Estimates, from a fitted model

For each compound: ML-estimated Debye temperature [K]; ML-estimated point of fusion [kelvin]; ML-estimated volume per atom [Å³]; ML-estimated thermal conductivity [W/(cm K)]
YGd13, 180 1476 33.0 0.063
ZrFe2C2, 540 1960 10.69 0.131
Ca2Mn15Pt2C7, 420 1567 11.96 0.057
Ba2Bi3Lu2Ni2, 170 1423 27.9 0.0346
AuS2, 190 882 21.0 0.070
Sc2Si5Pt3, 360 1711 15.64 0.0360
Li4Mg(SiSe3)2, 260 1051 20.8 0.0107
Fe2NdC, 340 1628 14.44 0.0481
K2CoBr4, 150 740 32.6 0.0100
orthorhombic GaCuSi (Pnma, no. 62), 370 795 15.15 0.364
LaSr0.3Ba0.7NiO4, 360 1790 13.74 0.0314
monoclinic Ti3Mo (Cm, no. 8), 280 1715 16.70 0.128
LaCo2C2, 440 1821 13.06 0.162
Ta0.01Na0.99, 150 362 39.6 1.20
Ba0.92Ru4Re5.67Sn6.33, 260 1757 18.90 0.0334
Sr2SiGe2, 290 1303 25.9 0.097
CsV2As2, 220 1558 23.7 0.0324
SrY2NiO5, 420 2280 13.00 0.0283
SrPt2Bi2, 140 1293 24.5 0.146
KBi, 130 815 39.1 0.0420
Li0.09B0.91Te1.8, 180 927 25.8 0.0290
Y0.9Yb0.1GeAu, 270 1615 20.5 0.0203
Y7Ni3, 220 1104 25.2 0.0125
Ga3Gd, 260 1373 19.51 0.297